Approximate values from a learned model (not first-principles results):

With ML-r2SCAN+rVV10, we obtain for trigonal KTlCaF₆ in P3̄1c a distance to the next valence band of 0.000 eV. With ML-DFT (r2SCAN), we obtain for tetragonal Li₉Ca₂MgOF₁₃ in I4/mmm a distance to the next valence band of 0.008 eV. With ML-r2SCAN+rVV10, we obtain for C7F4AgNO2S2 in P21/c a distance to the next valence band of 0.005 eV. With ML-r2SCAN+rVV10, we obtain for orthorhombic C₁₂H₁₂NaO₁₂Sm in C222₁ a distance to the next valence band of 0.285 eV. Calculations on Cd2(CN2)F2 in P-3m1 with ML-DFT (r2SCAN) yield a distance to the next valence band of 0.014 eV. Calculations on Na3Ta6N11 in P4132 with ML-DFT (r2SCAN) yield a distance to the next valence band of 0.000 eV. With ML-r2SCAN+rVV10, we obtain for orthorhombic Rb₂PtSe₂ in Immm a distance to the next valence band of 0.664 eV. With ML-r2SCAN+rVV10, we obtain for Fr6HBr3F2 in C2/m a distance to the next valence band of 1.501 eV. With ML-r2SCAN+rVV10, we obtain for Ba3Ti2As4 in P21/c a distance to the next valence band of 0.002 eV. Calculations on Rb2CaZn2O4 in C2/m with ML-r2SCAN+rVV10 yield a distance to the next valence band of 0.027 eV. With ML-r2SCAN+rVV10, we obtain for monoclinic C₁₅H₁₆Cl₄I₂Sn in C2/c a distance to the next valence band of 0.004 eV. With ML-r2SCAN+rVV10, we obtain for monoclinic N₄H₈CuF₄LiO in P2₁/c a distance to the next valence band of 0.001 eV.